Estimated by a model fitted to DFT

According to estimated HSE06, interstitial H in the first coordination shell of Sc on the In sublattice in CuAu-I ordered InGaAs2 (an ordered alloy) has a binding energy with the Fermi level at the valence band's top of 0.15 eV.
At the surrogate HSE06 level, the Cr_i-O_i pair in alpha-quartz SiO2 shows a pair binding energy (Cr_i(+2) + O_i(0) → Cr_i–O_i(+2)) of 1.04 eV.
At the ML-estimated HSE06 level, the Te_P substitutional defect immediately neighbouring the Nb-on-In substitution in zinc-blende InP [F-43m] shows a fixed-charge binding energy for Nb_In(+2) + Te_P(+1) → Nb_In–Te_P(+3) of -0.78 eV.
According to ML-estimated HSE06, the Ba_Al-Y_Al complex in wurtzite AlN (remark: shallow levels aren't counted) has a transition level below conduction band (+1/0) of 4.53 eV.
According to ML-estimated r2SCAN, P interstitial with charge 0 in SiC (4H) has a migration enthalpy of 1.43 eV.
According to surrogate HSE06, a Nb_Hf substitution next to the O vacancy in HfO2 [Pca21] has a binding energy (positive if they attract) (Nb_Hf(+1) + v_O(+1) → Nb_Hf–v_O(+2)) of 0.38 eV.
According to estimated HSE06, Cu at an interstitial site and Ta occupying one Al site side by side in θ-Al2O3 (remark: shallow levels aren't counted) has a transition level above valence band (+1/0) of 5.58 eV.
According to estimated r2SCAN, diffusing Ti interstitials [+2] in tetragonal ZrO2 has a long-range migration barrier of 2.24 eV.
According to ML-r2SCAN, Ru substituting C and migrating via a C vacancy in TiC [Fm-3m] (rock-salt) has a migration barrier of 4.6 eV.
At the ML-predicted HSE06 level, the 1NN complex of substitutional Fe on the Ge site with substitutional Mg on the Ge site in quartz-type GeO2 shows a charge-neutral pair binding energy of 1.33 eV.
According to ML-HSE06, substitutional As on the Hf site as a nearest neighbour of W on the Hf sublattice in hafnon, HfSiO4 has a binding energy of the pair in charge state +3 of -0.43 eV.
According to ML-estimated r2SCAN, In-site Cd with an adjacent In vacancy carrying total charge -4 in In2O3 [Ia-3] (bixbyite) has a migration enthalpy of 2.05 eV.